Surrogate-model predictions

estimated HSE06 run on hexagonal La2O3 [P-3m1], complex of antimony at a lanthanum site and a missing lanthanum atom finished: binding energy when E_F lies at the conduction band's bottom = -0.4 eV
estimated r2SCAN run on ZnTe [F-43m], migration of interstitial strontium, zinc-blende, charge +2 finished: migration enthalpy = 1.24 eV
surrogate HSE06 run on HfSiO4 [I41/amd], nearest-neighbour pair of substitutional Zn on the Hf site and an interstitial Si atom (remark: shallow levels aren't counted) finished: ε(-2/-4) − E_V = 6.62 eV
ML-estimated HSE06 run on α-GaN, C-on-N substitution as a nearest neighbour of substitutional Na on the Ga site finished: fixed-charge binding energy for C_N(-1) + Na_Ga(-2) → C_N–Na_Ga(-3) = -1.82 eV
ML-estimated HSE06 run on silicon, nearest-neighbor pair of In on the Si site and Ag in place of one Si atom finished: binding energy (positive if they attract) (Fermi level at the conduction band's bottom) = 0.49 eV
estimated HSE06 run on diamond, interstitial Cr next to interstitial Li (remark: shallow levels aren't counted) finished: transition level above valence band (+3/+2) = 0.52 eV
ML-r2SCAN run on 3C-SiC [#216], silicon-vacancy-assisted migration of silicon-site vanadium, charge state -1 finished: migration barrier = 4.44 eV
surrogate r2SCAN run on Ir, Be_Ir with a neighbouring V_Ir, fcc finished: migration energy = 1.74 eV
surrogate HSE06 run on bulk 2H-WSe2, Sb_W-Zn_W complex finished: binding energy of the pair in charge state -2 = -0.2 eV
estimated HSE06 run on zinc-blende GaAs, Li on Ga's site next to Na on Ga's site finished: binding energy for all-neutral constituents = 0.9 eV
estimated r2SCAN run on GeO2 [P42/mnm], interstitial S atom [+2], rutile finished: activation energy for migration = 1.56 eV
ML-predicted HSE06 run on θ-Al2O3, Ca occupying one Al site paired with substitutional F on the O site at nearest-neighbour distance finished: binding energy, neutral complex from neutral partners = 6.68 eV
estimated HSE06 run on bixbyite In2O3, Cl_O-Cr_i complex (remark: shallow levels aren't counted) finished: transition level above valence band (+3/+2) = 1.79 eV
ML-predicted HSE06 run on orthorhombic Si2N2O, interstitial H next to interstitial K (remark: shallow levels aren't counted) finished: transition level above valence band (0/-2) = 6.25 eV
ML-estimated HSE06 run on Hf0.5Zr0.5O2 in hafnia's polar orthorhombic form, with Hf and Zr in alternate (001) planes, substitutional Na on the Zr site directly beside the Zn-on-Hf substitution finished: association energy for Na_Zr(-3) + Zn_Hf(-2) → Na_Zr–Zn_Hf(-5) = -0.67 eV
ML-estimated HSE06 run on beta-Si3N4, 1NN complex of a vacancy left by a missing N atom with one Nb atom in place of a host Si atom (remark: shallow levels aren't counted) finished: ε(-2/-3) − E_V = 5.39 eV